Estimated by a model fitted to DFT

- film of Zr(0001) on Bi2SiO5(100): ML-estimated r²SCAN+rVV10 (remark: this method failed a lab check: work of separation) work of separation W_sep 4.57 J m-2
- film of Hf(10-11) on TcP3(100): ML-estimated r²SCAN+rVV10 (remark: this method failed a lab check: work of separation) work of separation W_sep 3.91 J m-2
- film of Cu(111) on TbZn(110): ML-estimated r²SCAN+rVV10 work of separation W_sep 2.77 J m-2
- film of Fe(100) on NiO(100): ML-estimated r²SCAN+rVV10 (remark: this method failed a lab check: work of separation) work of separation W_sep 2.58 J m-2
- film of HoRh(110) on Cu15Si4(110): ML-estimated r²SCAN+rVV10 work of separation W_sep 3.14 J m-2
- film of Nb(110) on Li3NbO4(100): ML-estimated r²SCAN+rVV10 (remark: this method failed a lab check: work of separation) work of separation W_sep 1.28 J m-2
- film of NiAs(10-10) on Ba3P2O8(0001): ML-estimated r²SCAN+rVV10 (remark: this method failed a lab check: work of separation) work of separation W_sep 0.36 J m-2
- P6/mmm SrPd5(11-21) on Im-3m Nb(110): ML-estimated r²SCAN+rVV10 work of separation W_sep 4.03 J m-2
- Pn-3m Cu2O(110) on F-43m InAs(100): ML-estimated r²SCAN+rVV10 work of separation W_sep 1.76 J m-2
- R-3m RbLaO2(10-14) on P-3m1 Er2O2Se(0001): ML-estimated r²SCAN+rVV10 work of separation W_sep 0.81 J m-2
- YTaO4(010) (M′-fergusonite structure) covered by Fe(110): ML-estimated r²SCAN+rVV10 (remark: this method failed a lab check: a work of adhesion's change between two substrates) work of separation W_sep 1.09 J m-2
- S-terminated Ti2SC(0001) (211 MAX structure) covered by Sc(0001): ML-estimated r²SCAN+rVV10 (remark: this method has passed no lab check, and failed one on pairs that react) work of separation W_sep 3.79 J m-2
- film of YH2(111) on MgF2(110): ML-estimated r²SCAN+rVV10 (remark: this method failed a lab check: work of separation) work of separation W_sep 0.64 J m-2
- film of YH2(111) on Hf3Al3C5(0001): ML-estimated r²SCAN+rVV10 work of separation W_sep 1.73 J m-2
- film of trigonal Si3N4(10-10) on BiAlO3(11-20): ML-estimated r²SCAN+rVV10 work of separation W_sep 4.43 J m-2
- film of LaScO3(100) on AlGaAs2(112) [zincblende (110)]: ML-estimated r²SCAN+rVV10 work of separation W_sep 1.64 J m-2